Surrogate-model predictions

Within surrogate r²SCAN+rVV10, Pd2Ge (11-21) with a LaPt2 (111) overlayer is found to have a work of separation of 2.77 J/m^2.
Ba2TiO4 (10-1) with an Ir (110) overlayer was studied in surrogate r²SCAN+rVV10 (remark: this method failed a lab check: work of separation), where its work of separation equals 1.62 J/m^2.